# Surrogate-model predictions for real and hypothetical materials (not calculations)

We ran ML-r2SCAN on La2As8Pd3Rh9 (Cm) and found that its minimum unscreened plasma energy over polarizations is 1.8 eV.
We ran ML-r2SCAN on Hf4Mg3Sc4Nb2Cd3 (R-3m, No. 166) and found that its minimum unscreened plasma energy over polarizations is 2.0 eV.
We ran ML-r2SCAN on LaPbGe (P3m1, No. 156) and found that its minimum unscreened plasma energy over polarizations is 3.6 eV.
We ran ML-r2SCAN on Sc2Pt3AuP4 (Cm, No. 8) and found that its minimum unscreened plasma energy over polarizations is 2.1 eV.
When Li2Ga2N (P63/mmc, No. 194) is calculated with ML-r2SCAN, the minimum unscreened plasma energy over polarizations is 2.1 eV.
We ran ML-r2SCAN on Sc6MnRu (R-3, No. 148) and found that its minimum unscreened plasma energy over polarizations is 1.6 eV.
When Sr6Pd2Ag (P-31m, No. 162) is calculated with ML-r2SCAN, the minimum unscreened plasma energy over polarizations is 2.3 eV.
When Fe3CoPd (Cmmm, No. 65) is calculated with ML-r2SCAN, the minimum unscreened plasma energy over polarizations is 5.8 eV.
When Mg3Ir3Ge2 (Pmmm, No. 47) is calculated with ML-r2SCAN, the minimum unscreened plasma energy over polarizations is 3.8 eV.
We ran ML-r2SCAN on HfZnSi (C2/m, No. 12) and found that its minimum unscreened plasma energy over polarizations is 2.8 eV.
When LaSc2Zn (P4/mmm, No. 123) is calculated with ML-r2SCAN, the minimum unscreened plasma energy over polarizations is 2.0 eV.
We ran ML-r2SCAN on Ni5PdGa6 (Cmmm, No. 65) and found that its minimum unscreened plasma energy over polarizations is 6.5 eV.
We ran ML-r2SCAN on La3Zn25In3Ir (C2/c, No. 15) and found that its minimum unscreened plasma energy over polarizations is 3.0 eV.
We ran ML-r2SCAN on Sr2NiIn (P4/mmm, No. 123) and found that its minimum unscreened plasma energy over polarizations is 3.7 eV.
We ran ML-r2SCAN on LaNi4B2 (P42/mnm, No. 136) and found that its minimum unscreened plasma energy over polarizations is 2.7 eV.
We ran ML-r2SCAN+rVV10 on Ba3Si2Sb2 (Immm, No. 71) and found that its minimum unscreened plasma energy over polarizations is 1.4 eV.
We ran ML-r2SCAN on Y3Au4Co4 (Immm) and found that its minimum unscreened plasma energy over polarizations is 2.4 eV.
We ran ML-r2SCAN on V3Ni7GePt3 (P-3m1) and found that its minimum unscreened plasma energy over polarizations is 1.9 eV.
When Au2Fe3 (I4/mmm, No. 139) is calculated with ML-r2SCAN, the minimum unscreened plasma energy over polarizations is 5.9 eV.
When Hf3ZnCo9Sn2 (R32, No. 155) is calculated with ML-r2SCAN, the minimum unscreened plasma energy over polarizations is 2.0 eV.
When Sc5Zn (Cmmm, No. 65) is calculated with ML-r2SCAN, the minimum unscreened plasma energy over polarizations is 1.7 eV.
We ran ML-r2SCAN on Fe2NiCu (I4/mmm, No. 139) and found that its minimum unscreened plasma energy over polarizations is 6.7 eV.
We ran ML-r2SCAN on Y3RhIr2ZnSb2 (Amm2) and found that its minimum unscreened plasma energy over polarizations is 2.3 eV.
We ran ML-r2SCAN+rVV10 on La2MoZn (R3m, No. 160) and found that its minimum unscreened plasma energy over polarizations is 2.5 eV.
When SrMg15Zn10Ir2Au3 (P-3m1, No. 164) is calculated with ML-r2SCAN, the minimum unscreened plasma energy over polarizations is 3.7 eV.
When CeNi2Ge2 (I4/mmm) is calculated with ML-r2SCAN, the minimum unscreened plasma energy over polarizations is 3.4 eV.
When HfPdZn4 (P4/mmm, No. 123) is calculated with ML-r2SCAN, the minimum unscreened plasma energy over polarizations is 4.3 eV.
We ran ML-r2SCAN on C2Yb17 (R-3m, No. 166) and found that its minimum unscreened plasma energy over polarizations is 1.1 eV.
We ran ML-r2SCAN on K2Zn3CrIn2Rh6 (P3m1) and found that its minimum unscreened plasma energy over polarizations is 1.1 eV.
When SrPt3GaGe (P-6m2, No. 187) is calculated with ML-r2SCAN, the minimum unscreened plasma energy over polarizations is 3.7 eV.
We ran ML-r2SCAN on SrAl11NiIr3 (P4/mmm, No. 123) and found that its minimum unscreened plasma energy over polarizations is 3.0 eV.
We ran ML-r2SCAN on Ca2Y2Rh3 (C2/m, No. 12) and found that its minimum unscreened plasma energy over polarizations is 2.7 eV.